Throughout this document, values are a machine-learned model's estimates of what the named functional would produce, not calculations or measurements. Some random noise has been added.

We consider MoB2(01-12) covered first with oxygen at an areal density of 13.9 nm^-2 and then with Tl(0001) (remark: this method has passed no lab check, and failed one on pairs that react), for which the ML-predicted r2SCAN+rVV10 relaxed adhesion energy (work per area to split the interface, minimized over which surface keeps the impurity) is 1.6 J/m2.
According to ML-predicted HSE, the binding energy for neutral pair from neutral constituents (energy released on pairing) for As on Ge's site next to Na on Ge's site in rutile GeO2 (P42/mnm) equals about 3.7 eV.
What does ML-predicted HSE give for the binding energy Eb (energy released on pairing) for neutral defects of C_{O}–S_{i} in ordered Hf0.5Zr0.5O2 (Pc, ordered alloy structure)? about 2.0 eV.
For interstitial zirconium at the buried interface of Mg-covered Ge(001) (remark: an idealized interface), the ML-predicted r²SCAN interface segregation energy (referenced to the dopant inside the semiconductor, negative if the best interface site attracts it) is about -1.45 eV.
Within the ML-predicted HSE approximation, the pair binding energy (positive if bound) for neutral defects for the S_O–Sc_i pair in rock salt magnesium oxide takes the value 1.0 eV.
According to ML-predicted HSE, the binding energy (energy cost of separating the pair) for neutral pair from neutral constituents for an Au interstitial defect neighboring a Mo interstitial defect in Ge (germanium) equals 0.8 eV.
For the segregation energy per atom (most stable interface position minus a position inside the semiconductor) for one niobium atom in an interstitial position placed at the Hf2Ga-on-SiGe(001) interface (remark: an idealized interface), the ML-predicted r²SCAN value is -2.72 eV.
What does ML-predicted r2SCAN+rVV10 give for the interfacial work of separation of Os(0001) in contact with β-gallia-structured Ga2O3(100) across an interface containing an amount of aluminum equivalent to 0.19 ML (remark: this method failed a lab check: a work of adhesion's change between two substrates)? about 1.4 J/m2.
